Estimates for ideal, clean interfaces

Calculations on ZrAl3(001)/Mg2NF(001) with estimated r2SCAN+rVV10 (remark: this method failed a lab check: work of separation) yield a work of separation W_sep of 2 J m⁻².
Calculations on Ca3AsN(110)/Rb2PtCl6(111) with estimated r2SCAN+rVV10 yield a work of separation W_sep of 1.2 J m⁻².